Machine-learning estimates, not calculations

compound	symmetry	case	method	remark	result
HfO2	Pca21	La on Hf's site next to S on O's site	estimated HSE06	-	pairing energy ((La_{Hf}–S_{O})′′ from La_{Hf}′ + S_{O}′, positive = bound) 0.27 eV
m-ZrO2	-	pair made of an iron substitutional on zirconium and an indium substitutional on zirconium	ML-predicted HSE06	shallow levels aren't counted	trap depth Ec − Et (+2/+1) 4.97 eV
anatase TiO2	I41/amd	O on Ti's site next to interstitial vanadium (V, which isn't a vacancy)	ML-estimated HSE06	shallow levels aren't counted	trap depth Ec − Et (+1/0) 0.61 eV
SiC	F-43m, #216	diffusion of the Na_{Si}-V_{Si} complex, 3C, q=+1	ML-predicted r²SCAN	-	migration barrier 4.83 eV
wurtzite ZnO	P63mc	Se on O's site next to Zr on Zn's site	ML-HSE06	-	pairing energy (p-type limit, EF = Ev, positive = bound) -0.51 eV
theta-Al2O3	C2/m, #12	pair made of a beryllium substitutional on aluminum and an aluminum monovacancy	surrogate HSE06	-	pairing energy ((Be_{Al}–V_{Al})′′′′ from Be_{Al}′ + V_{Al}′′′, positive = bound) -1.34 eV
Si-I	-	pair made of hydrogen in an interstitial position and vanadium in an interstitial position	estimated HSE06	-	pairing energy ((H_{i}–vanadium_{i})^• from H_{i}^× + vanadium_{i}^•, positive = bound) 1.86 eV
low quartz (SiO2)	-	pair made of an yttrium substitutional on silicon and fluorine in an interstitial position	surrogate HSE06	-	pairing energy ((Y_{Si}–F_{i})^•• from Y_{Si}^• + F_{i}^•, positive = bound) 1.09 eV
ZnSe	F-43m	La migration by the interstitial mechanism, zinc-blende, charge +3	estimated r²SCAN	-	migration barrier 1.32 eV
wurtzite AlN	P6_3mc, #186	pair made of a bromine substitutional on nitrogen and a sulfur substitutional on nitrogen	ML-predicted HSE06	shallow levels aren't counted	trap level Et − Ev (+1/0) 5.18 eV
Sc2O3	Ia-3, #206	migration of the rhenium interstitial, bixbyite, q=+2	ML-estimated r²SCAN	-	migration barrier 2.16 eV
monoclinic Ga2O3	-	pair made of a carbon substitutional on oxygen and nickel in an interstitial position	ML-estimated HSE06	-	pairing energy ((C_{O}–Ni_{i})^•• from C_{O}^× + Ni_{i}^••, positive = bound) 0.84 eV